Estimated by a model fitted to DFT

compound, functional, interface separation energy [J/m2]
film of PdGe(101) (Pnma) on Sr(10-10) (P63/mmc), ML-r²SCAN+rVV10, 2.18
I4/m Nb4N5(100) on Pmmn Cu3Al(001), ML-r²SCAN+rVV10, 2.06